Estimated by a model fitted to DFT

Task: estimate the surrogate HSE06 result for an iodine atom occupying an oxygen lattice site neighboring an yttrium atom occupying a germanium lattice site in hexagonal germanium oxide (remark: shallow levels aren't counted).
Answer: (2+/+) CTL above the VBM 1.26 eV

Task: estimate the ML-estimated HSE06 result for a lithium atom occupying a magnesium lattice site neighboring a manganese atom occupying a magnesium lattice site in magnesium monoxide in Fm-3m, no. 225.
Answer: complex binding energy for Li_Mg^{0} + Mn_Mg^{2+} -> (Li_Mg–Mn_Mg)^{2+} (positive means attraction) 1.12 eV

Task: estimate the surrogate HSE06 result for a fluorine atom occupying an arsenic lattice site neighboring a magnesium atom occupying a gallium lattice site in zinc-blende gallium monoarsenide in F-43m, no. 216.
Answer: complex binding energy for F_As^{+} + Mg_Ga^{-} -> (F_As–Mg_Ga)^{0} (positive means attraction) 1.35 eV

Q: What does surrogate HSE06 give for a lutetium atom occupying an yttrium lattice site neighboring a nitrogen atom occupying an oxygen lattice site in cubic yttrium(III) oxide?
A: The complex binding energy for Fermi energy at the conduction band edge (positive means attraction) is 0 eV.

Task: estimate the ML-predicted HSE06 result for an arsenic atom occupying an oxygen lattice site neighboring a carbon atom occupying an aluminum lattice site in sapphire (aluminium oxide).
Answer: complex binding energy for Fermi energy at the conduction band edge (positive means attraction) 1.11 eV

Q: What does surrogate HSE06 give for a phosphorus atom occupying a silicon lattice site neighboring an antimony atom occupying a silicon lattice site in hafnon (hafnium(IV) silicate)?
A: The complex binding energy for Fermi energy at the conduction band edge (positive means attraction) is -1.3 eV.

Task: estimate the ML-HSE06 result for the oxygen vacancy neighboring interstitial nickel in rutile tin(IV) oxide in P42/mnm, no. 136 (remark: shallow levels aren't counted).
Answer: (2+/+) CTL above the VBM 2.23 eV

Task: estimate the ML-predicted HSE06 result for a lithium atom occupying a silicon lattice site neighboring interstitial fluorine in 4H-carborundum.
Answer: complex binding energy for Li_Si^{3-} + F_i^{-} -> (Li_Si–F_i)^{4-} (positive means attraction) -0.83 eV

Task: estimate the estimated r2SCAN result for oxygen-vacancy-assisted migration of oxygen-site iodine in wurtzite beryllium monoxide (q=+3).
Answer: migration barrier 3.48 eV

Q: What does ML-predicted r2SCAN give for interstitial palladium diffusion in wurtzite aluminium nitride (q=+2)?
A: The migration barrier is 1.56 eV.

Q: What does ML-predicted r2SCAN give for interstitial hafnium diffusion in zinc-blende gallium(III) antimonide (q=+4)?
A: The migration barrier is 1.74 eV.

Q: What does ML-HSE06 give for a carbon atom occupying an indium lattice site neighboring a niobium atom occupying an indium lattice site in bixbyite indium sesquioxide in Ia-3, no. 206?
A: The complex binding energy for C_In^{+} + Nb_In^{2+} + e⁻ -> (C_In–Nb_In)^{2+} (positive means attraction) is 0.43 eV.

Task: estimate the surrogate HSE06 result for a calcium atom occupying a boron lattice site neighboring a magnesium atom occupying a boron lattice site in zinc-blende boron monoarsenide (remark: shallow levels aren't counted).
Answer: (−/2−) CTL above the VBM 1.08 eV

Task: estimate the surrogate HSE06 result for Cl on As's site next to a vacancy of Al in zinc-blende AlAs in F-43m.
Answer: complex binding energy for Fermi energy at mid-gap (positive means attraction) 2.81 eV

Q: What does ML-predicted HSE06 give for a carbon atom occupying a gallium lattice site neighboring a fluorine atom occupying a nitrogen lattice site in wurtzite gallium mononitride in P63mc, no. 186?
A: The complex binding energy for C_Ga^{+} + F_N^{0} + e⁻ -> (C_Ga–F_N)^{0} (positive means attraction) is 2.12 eV.

Task: estimate the ML-predicted HSE06 result for an aluminum atom occupying a zirconium lattice site neighboring a carbon atom occupying an oxygen lattice site in zirconium(IV) silicate in I41/amd, no. 141.
Answer: complex binding energy for Al_Zr^{-} + C_O^{4+} -> (Al_Zr–C_O)^{3+} (positive means attraction) 3.32 eV

Q: What does ML-estimated HSE06 give for a lithium atom occupying a silicon lattice site neighboring a sodium atom occupying a silicon lattice site in disilicon dinitride oxide in Cmc21, no. 36?
A: The complex binding energy for Fermi energy at mid-gap (positive means attraction) is -0.61 eV.

Q: What does ML-predicted HSE06 give for a nitrogen atom occupying an arsenic lattice site neighboring a strontium atom occupying an indium lattice site in CuAu-I ordered As2GaIn (atomically ordered alloy)?
A: The complex binding energy for N_As^{0} + Sr_In^{-} -> (N_As–Sr_In)^{-} (positive means attraction) is 0.79 eV.

Task: estimate the ML-estimated HSE06 result for Al on Zr's site next to Si on Zr's site in HfZrO4 in Pc (an ordered alloy) (remark: shallow levels aren't counted).
Answer: (0/−) CTL above the VBM 1.08 eV

Task: estimate the ML-HSE06 result for a carbon atom occupying a boron lattice site neighboring interstitial iron in h-boron nitride (remark: shallow levels aren't counted).
Answer: (0/−) CTL above the VBM 4.21 eV

Task: estimate the estimated HSE06 result for an indium atom occupying a zirconium lattice site neighboring a silicon atom occupying an oxygen lattice site in baddeleyite (zirconium oxide).
Answer: complex binding energy for In_Zr^{-} + Si_O^{4+} -> (In_Zr–Si_O)^{3+} (positive means attraction) 1.7 eV

Task: estimate the ML-estimated HSE06 result for Be on Hf's site next to Ti on Hf's site in monoclinic HfO2 in P21/c.
Answer: complex binding energy for Be_Hf^{0} + Ti_Hf^{0} -> (Be_Hf–Ti_Hf)^{0} (positive means attraction) 0.44 eV

Q: What does ML-predicted r2SCAN give for interstitial bismuth diffusion in rhombohedral yttrium oxide fluoride (q=+1)?
A: The migration barrier is 1.44 eV.

Task: estimate the ML-r2SCAN result for germanium-vacancy-assisted migration of germanium-site potassium in diamond-cubic germanium (q=+1).
Answer: migration barrier 2 eV

Task: estimate the ML-estimated HSE06 result for an arsenic atom occupying an oxygen lattice site neighboring a carbon atom occupying a zinc lattice site in wurtzite zinc monoxide (remark: shallow levels aren't counted).
Answer: (5+/4+) CTL above the VBM 0.02 eV

Q: What does ML-predicted HSE06 give for a sodium atom occupying a silicon lattice site neighboring interstitial fluorine in alpha-quartz silicon(IV) oxide (remark: shallow levels aren't counted)?
A: The (0/−) CTL above the VBM is 2.37 eV.

Task: estimate the ML-HSE06 result for interstitial Cr next to interstitial F in diamond cubic Si in Fd-3m (remark: shallow levels aren't counted).
Answer: (2+/0) CTL above the VBM 0.24 eV

Q: What does estimated r2SCAN give for interstitial hafnium diffusion in zinc-blende cadmium(II) telluride (q=+2)?
A: The migration barrier is 1.2 eV.

Task: estimate the surrogate r2SCAN result for phosphorus-vacancy-assisted migration of phosphorus-site fluorine in zinc-blende gallium monophosphide (q=+3).
Answer: migration barrier 2.37 eV

Task: estimate the surrogate r2SCAN result for Be migration by the interstitial mechanism in CaF2 in Fm-3m (fluorite-type, charge +2).
Answer: migration barrier 1.37 eV

Q: What does estimated HSE06 give for a rhenium atom occupying a gallium lattice site neighboring a sulfur atom occupying an oxygen lattice site in monoclinic gallia (remark: shallow levels aren't counted)?
A: The (+/0) CTL above the VBM is 3.46 eV.

Q: What does ML-estimated HSE06 give for Se on O's site next to interstitial K in hexagonal La2O3 in P-3m1?
A: The complex binding energy for Se_O^{0} + K_i^{+} -> (Se_O–K_i)^{+} (positive means attraction) is 0.17 eV.